We used a machine-learned model to estimate what the named method would give for every value below; these are not calculations or measurements. Some random noise has been added.

The table lists the ML-r²SCAN+rVV10 relaxed separation work for RuAl(110) deposited over C at a coverage of 0.19 ML on B-terminated ZrB₂(0001) (remark: this method has passed no lab check, and failed one on pairs that react) as about 4.03 J/m2.
We consider Cu(111) in contact with MgF₂(100) across an interface containing 8.3 atoms of O per square nanometre (remark: not checked against measurements), for which the ML-DFT (r2SCAN) work of separation is 0.78 J/m2.
Note that the ML-DFT (r2SCAN) film-substrate work of separation (including relaxation, with the impurity remaining on the surface where it is more stable) for the interface between Cr(110) and Ta₂O₅(111) containing an amount of Cl equivalent to 1/3 ML (remark: not checked against measurements) is about 0.07 J/m2.
The relaxed work of adhesion obtained with ML-DFT (r2SCAN) for the CuAu(101)/B-terminated NbB₂(0001) interface with 9.0e14 F atoms per square centimetre (remark: not checked against measurements) is 0.01 J/m2.
Here the work of separation after relaxation for Na(110) on LaAlO₃(112̄0) with S at 6.2 atoms per nm² where the two meet (remark: not checked against measurements) is given by ML-DFT (r2SCAN) as 1.02 J/m2.
The ML-DFT (r2SCAN) value of the relaxed interfacial work of separation for N-terminated ε-TaN-type TaN(112̄1) covered first with 8.6 B atoms per square nanometre and then with Cr(110) (remark: not checked against measurements) is 3.3 J/m2.
